Estimated by a model fitted to DFT

- wurtzite GaN, Ga_N-O_N complex: estimated HSE06 binding energy of the complex formed via Ga_N(0) + O_N(+1) → Ga_N–O_N(+1) 0.16 eV
- zinc-blende GaAs in F-43m, Zn_Ga-As_i complex: ML-estimated HSE06 binding energy associated with Zn_Ga(-1) + As_i(+2) → Zn_Ga–As_i(+1) 0.97 eV
- β-Si3N4, Si substituting for N with Fe at a site normally held by Si as its nearest neighbour: ML-predicted HSE06 association energy for Fe_Si(+1) + Si_N(+2) → Fe_Si–Si_N(+3) 4.08 eV
- bixbyite indium oxide, Fe interstitial defect adjacent to a vanadium interstitial defect: estimated HSE06 E$_b$ (> 0 is attractive) for Fe$_{i}^{1+}$ + vanadium$_{i}^{2+}$ -> (Fe$_{i}$-vanadium$_{i}$)$^{3+}$ -0.2 eV
- monoclinic ZrO2, Na substituting for Zr next to an O interstitial: ML-estimated HSE06 neutral binding energy 2.38 eV
- monoclinic HfO2 in P21/c, complex of the Co_i defect and substitutional Mg on the Hf site at nearest-neighbour separation: surrogate HSE06 binding energy for E_F pinned at mid-gap 1.75 eV
- wurtzite ZnO, single Mg atom replacing Zn in the first coordination shell of one N atom in place of a host O atom: estimated HSE06 pair binding energy (Mg_Zn(0) + N_O(-1) → Mg_Zn–N_O(-1)) -0.16 eV
- diamond cubic Si in Fd-3m, nearest-neighbour configuration of a single Cl interstitial and one H atom in an interstitial position: ML-estimated HSE06 defect-pair binding energy for Cl_i(+1) + H_i(-1) → Cl_i–H_i(0) 1.72 eV
- β-Ga2O3, complex of arsenic replacing an oxygen atom and a V_O vacancy: surrogate HSE06 pair binding energy at total charge +3 0.22 eV
- zinc-blende CdTe, Ba on Cd's site next to Na on Cd's site: ML-predicted HSE06 binding energy for E_F pinned at the valence band's top 0.04 eV
- 4H-SiC, nearest-neighbour pair of the P-on-Si substitution and the C monovacancy: estimated HSE06 pair binding energy at total charge +3 -0.62 eV
- 2H-AlN, Cl atom occupying a N site paired with Ta in place of one Al atom: ML-estimated HSE06 association energy for Cl_N(+2) + Ta_Al(+1) → Cl_N–Ta_Al(+3) -0.88 eV